Rough figures, taken from calculations and perturbed at random.

For a nearest-neighbor $\mathrm{Ta_{Zr}}$–$\mathrm{Y_{Zr}}$ pair in baddeleyite (zirconia) (remark: the host may rearrange around Y_Zr(+1)), the approximate HSE06 hybrid DFT binding energy (positive if they attract) (Fermi level at the host's own trapped hole's level) is about -0.23 eV.
Entry for a nearest-neighbor $\mathrm{Y_{Al}}$–$\mathrm{Zn_{Al}}$ pair in α-alumina (#167): approximate PBE0 binding energy (positive if they attract) (Y_Al(+1) + Zn_Al(+1) → Y_Al–Zn_Al(+2)) = about 0.2 eV.
The approximate r2SCAN meta-GGA prediction for the binding energy (positive if they attract) (Ti_Ga(+1) + v_Ga(-1) → Ti_Ga–v_Ga(0)) of a nearest-neighbor $\mathrm{Ti_{Ga}}$–$\mathrm{v_{Ga}}$ pair in β-gallium oxide (remark: v_Ga can rearrange into a lower defect) is 0.95 eV.
With the approximate HSE06 hybrid DFT functional, the binding energy (positive if they attract) (Fermi level at the valence band's top) for a nearest-neighbor $\mathrm{Se_{S}}$–$\mathrm{W_{Mo}}$ pair in 2H-molybdenum disulfide (#194) works out to -0.09 eV.
Estimated binding energy (positive if they attract) (Fermi level at the conduction band's bottom) for a nearest-neighbor $\mathrm{O_{N}}$–$\mathrm{H_{i}}$ pair in AlN (aluminum nitride) (approximate HSE06 hybrid DFT): 0.0 eV.
If you need the binding energy (positive if they attract) (Fermi level at the conduction band's bottom) for a nearest-neighbor $\mathrm{Y_{Zr}}$–$\mathrm{Y_{Zr}}$ pair in baddeleyite (zirconia), approximate HSE06 hybrid DFT gives -0.34 eV.
For reference, the approximate HSE06 hybrid DFT binding energy (positive if they attract) (Fermi level at the valence band's top) for C on P's site next to S on P's site in zinc-blende InP (F-43m) is about 0.3 eV.
